| Formula | Symmetry | Method | Result |
|---|---|---|---|
| rhombohedral Zr₁₄Al₃Ni₂SnSb₂ | R3m, no. 160 | ML-r2SCAN | incompressibility 114 GPa |
| YB4O6 | R-3 | ML-r2SCAN | heat of formation -2.59 eV/atom |